# Properties predicted by machine learning for known or invented materials

With ML-r2SCAN, we obtain for Ba2TiNi2 [P42/mnm] a sunlight absorbed by an opaque piece of 45.4 %.